Approximate values from a learned model for materials that may not exist (not first-principles results):

CoAl(110) on MgO(110) (rock salt structure) by ML-r²SCAN+rVV10 → spacing 2.12 Å
Zr(0001)–Ti-terminated Ti$_{2}$AlC(0001) interface by ML-r²SCAN+rVV10 → spacing 2.65 Å
La(001)–N-terminated tungsten carbide-type TaN(0001) interface by ML-r²SCAN+rVV10 → spacing 1.63 Å
Pd(001) on HfC(001) (rock salt structure) by ML-r²SCAN+rVV10 → spacing 2.07 Å